Learned estimates of DFT results for real and hypothetical materials (not first-principles results):

glassy S40Zn32Sb28
functional: ML-r²SCAN+rVV10
remark: a learned potential made the glass
elastic modulus: 41.2 GPa

glassy Se66Ga24Ge10
functional: ML-r²SCAN+rVV10
remark: a learned potential made the glass
elastic modulus: 24.8 GPa

amorphous B54Si46 at 2.421 g/cm³
functional: ML-r²SCAN+rVV10
remark: a learned potential made the glass
elastic modulus: 177 GPa

melt-quenched amorphous Fe59Co21B13W7
functional: ML-DFT-r2SCAN
remark: a learned potential made the glass; the modulus is about 15% above a fully relaxed glass's
elastic modulus: 169 GPa

glassy SnO2-GeO2-ZnO-Al2O3 (molar ratio 74.7:18.2:6.1:1)
functional: ML-r²SCAN+rVV10
remark: a learned potential made the glass
elastic modulus: 116 GPa

a-Si0.58Ca0.37Al0.05OxNy (N/(N+O) = 0.37)
functional: ML-r²SCAN+rVV10
remark: a learned potential made the glass
elastic modulus: 106 GPa

glassy S57Sb21Te15Si7
functional: ML-r²SCAN+rVV10
remark: a learned potential made the glass
elastic modulus: 17.7 GPa

amorphous Mg53Si24Hf23 oxynitride with 40% N
functional: ML-r²SCAN+rVV10
remark: a learned potential made the glass
elastic modulus: 142 GPa

glassy Se60Si21Te15Sb4
functional: ML-r²SCAN+rVV10
remark: a learned potential made the glass
elastic modulus: 13.1 GPa

glassy Si0.66Y0.34O0.58N0.83
functional: ML-r²SCAN+rVV10
remark: a learned potential made the glass
elastic modulus: 145 GPa

glassy MgO-ZnO-Al2O3-SnO2 (molar ratio 42.4:35.9:8.7:13)
functional: ML-r²SCAN+rVV10
remark: a learned potential made the glass
elastic modulus: 119 GPa

glassy Te46Mg22Se17S15
functional: ML-r²SCAN+rVV10
remark: a learned potential made the glass
elastic modulus: 26.2 GPa

glassy TiO2-ZrO2-HfO2 (molar ratio 50:42:8)
functional: ML-r²SCAN+rVV10
remark: a learned potential made the glass
elastic modulus: 133 GPa

glassy Fe62P22N12H4 (density 2.664 g/cm³)
functional: ML-r²SCAN+rVV10
remark: a learned potential made the glass
elastic modulus: 207 GPa

a-Si0.72Zr0.28OxNy (N/(N+O) = 0.47)
functional: ML-r²SCAN+rVV10
remark: a learned potential made the glass
elastic modulus: 141 GPa

glassy Ge35S34Se31
functional: ML-r²SCAN+rVV10
remark: a learned potential made the glass
elastic modulus: 18.0 GPa

melt-quenched amorphous Ni66P24Y10
functional: ML-DFT-r2SCAN
remark: a learned potential made the glass; the modulus is about 15% above a fully relaxed glass's
elastic modulus: 116 GPa

glassy S59As24Ge17
functional: ML-r²SCAN+rVV10
remark: a learned potential made the glass
elastic modulus: 15.3 GPa

glassy Ta2O5-Sc2O3 (molar ratio 67:33)
functional: ML-r²SCAN+rVV10
remark: a learned potential made the glass
elastic modulus: 105 GPa

melt-quenched amorphous Fe62Co19B13Si6
functional: ML-DFT-r2SCAN
remark: a learned potential made the glass; the modulus is about 15% above a fully relaxed glass's
elastic modulus: 165 GPa

glassy S40Te27Si17Se16
functional: ML-r²SCAN+rVV10
remark: a learned potential made the glass
elastic modulus: 14.4 GPa

glassy Zr0.76Si0.24O1.45N0.36
functional: ML-r²SCAN+rVV10
remark: a learned potential made the glass
elastic modulus: 131 GPa

glassy B2O3-MgO (molar ratio 58.7:41.3)
functional: ML-r²SCAN+rVV10
remark: a learned potential made the glass
elastic modulus: 59 GPa

glassy Se57Te31Ba12
functional: ML-r²SCAN+rVV10
remark: a learned potential made the glass
elastic modulus: 18.8 GPa